Estimates, from a fitted model

# ML-estimated volume per atom [Å³]
Hg3 S8 Sb2 is 25
Se3 Sr1 Tl2 (P6/mmm, hexagonal) is 29
Nb0.1V0.9S2 (niobium vanadium sulfide) is 17.7
P4 Ru3 is 14.2
Ge1 N3 Nd3 Se2 is 19.5
As2 C1 Cs1 K4 La1 O7 (P2_1/c, monoclinic) is 19.9
Cu3 Li1 Mo4 O16 Rb1 is 14.1
TiRePb2O8 (titanium rhenium lead oxide) is 14.4
Al2 Nb2 O10 Rb2 Sn1 is 14.6
Co1 Mo2 Se4 is 18.2
intermetallic Ir0.8Ru0.2Ni7 is 11.4
As1 F15 S18 is 19.7
Ho4Ge2S3O7 is 14.9
Au7 Nd3 Si4 is 19.1
Rb3 Sb2 Se3 is 37
Cl1 Gd6 N3 Se4 is 23
TlVLi2Se4 is 25
intermetallic ScZn3 is 16.5
Eu2Ni2Si is 21
ZnErAgO3 (C2/m) is 14.3
F1 Mo1 N1 is 11.3
YbRh2P2 is 15.3
CaTl2In4S8 (calcium thallium indium sulfide) is 24
HfTlPdF7 (hafnium thallium palladium fluoride) is 15.7
intermetallic Lu0.3Ba0.7Mn4Al8 is 16.4
Ca3BiTi2O9 is 12.1
Cl1 Cs5 H6 O32 S8 is 16.2
Ce1 Ni2 Sb8 Si2 is 23
Br1 H2 O2 Sc1 (P2_1/m, monoclinic) is 13.6
Ge3 S3 Zn2 is 21
I6 O18 Rb2 W1 is 16.1
Cs2NbTlS4 (cesium niobium thallium sulfide) is 33